Formula	Symmetry	Functional	Clamped-ion polarisability [Å³ per formula unit]
K2Co3Se4	Ibam	ML-r2SCAN and HSE06	31